# Properties predicted by machine learning for real and hypothetical materials (not first-principles results)

Q: What does ML-r²SCAN+rVV10 shifted to the HSE06 gap give for AuNaS [No. 68]?
A: The coefficient of direct absorption for 589 nm light is 0 per μm.

Task: estimate the ML-r²SCAN+rVV10 result for Bi₇Sb₃ [No. 160].
Answer: C33 43 GPa